A fitted model's guesses for materials that may not exist.

Calculations on a Pd₃AuBi(001) slab in P2₁/m, no. 11 with ML-r2SCAN yield a work function φ of 4.67 eV.

Calculations on amorphous Ti83Ba17 oxide with ML-r²SCAN with HSE06's shift (remark: a learned potential made the glass; this method failed a lab check) yield a predicted Tauc band gap of 4.18 eV.

With ML-r²SCAN+U+rVV10, we obtain for C4H14N2O10Ir2V2 in P21/c a hole effective mass of 4.6 m_e.

Calculations on barium hexafluorozirconate in R3̄m, no. 166 with ML-r2SCAN yield a hole effective mass of 3.3 m_e.

Calculations on amorphous Ge30Se64S6 with ML-r²SCAN+rVV10 (remark: a learned potential made the glass) yield a density of 3.98 g/cm3.

With ML-r2SCAN, we obtain for CuIr₂O₄ in Fd3̄m, no. 227 an average linear thermal expansion coefficient at room temperature of 6.9 ppm/°C.

Calculations on an YCu₅/Ge(111) Schottky contact with ML-r²SCAN with HSE06 band edges (remark: this method failed a lab check) yield an E_c − E_F at the interface of 0.39 eV.

With ML-r²SCAN+rVV10, we obtain for PrNHCl in P6₃mc, no. 186 a CBM effective mass of 1.11 m_e.

Calculations on a-La₀.₅₆Sb₀.₄₄ with ML-r²SCAN+rVV10 (remark: a learned potential made the glass) yield a ΔE_f of -1.02 eV atom⁻¹.

Calculations on Ag3CrF6 in P21/c with ML-HSE06 yield an electronic contribution to the dielectric constant of 2.80.

With ML-r²SCAN+rVV10, we obtain for the (20-21) surface of ScCuAl in P-62m a surface energy per unit area of 1.82 J m-2.

With ML-HSE06, we obtain for Ca₂MgNi₂O₆ in P1, no. 1 a predicted bandgap of 2.07 eV.

With ML-r²SCAN+rVV10, we obtain for tetragonal PdSe(100) with a B1 MgO(100) overlayer (remark: this method failed a lab check) an interface separation energy of 0.46 J m-2.

Calculations on hexagonal ZnO(101̄0) with a tetragonal YSi₂(103) overlayer with ML-r²SCAN+rVV10 (remark: this method failed a lab check) yield an interface separation energy of 1.49 J m-2.

With ML-PBEsol, we obtain for CaCu₂AlS₄ in P2/m, no. 10 a ΔH_f of -0.92 eV atom⁻¹.

With ML-HSE06, we obtain for a-Si₀.₄₄Ta₀.₃₆Al₀.₂O₂.₀₈ (remark: a learned potential made the glass) a predicted electronic gap counting tail states of 4.92 eV.